Surrogate-model predictions

formula	functional	remark	result
I-42d SiO2(001) covered by Pnma LaBO3(101)	ML-r2SCAN+rVV10	-	work of interfacial separation 2.35 J/m²
Pm-3m NbO(100) on Pm-3m ScAl3(100)	ML-r2SCAN+rVV10	-	work of interfacial separation 3.58 J/m²
R3m MoS2(0001) covered by P-3m1 Sc2C(10-10)	ML-r2SCAN+rVV10	this method failed a lab check: work of separation	work of interfacial separation 1.74 J/m²
Pnma Sb2Se3(101) covered by Cmc2_1 Sr2Nb2O7(010)	ML-r2SCAN+rVV10	-	work of interfacial separation 0.25 J/m²
Pbcn Mo2C(010) on Pm-3m NiAl(111)	ML-r2SCAN+rVV10	-	work of interfacial separation 4.47 J/m²
Fe(110) in contact with B-ended ScB2(0001) (aluminium diboride type)	ML-r2SCAN+rVV10	this method has passed no lab check, and failed one on pairs that react	work of separation (WoS) 5.5 J/m²
Fd-3m TiW(100) [bcc (100)] covered by Pm-3m HfRu(100)	ML-r2SCAN+rVV10	-	work of interfacial separation 7.01 J/m²
R-3m RbHoSe2(10-11) covered by P2_1/c HfO2(10-1)	ML-r2SCAN+rVV10	-	work of interfacial separation 0.87 J/m²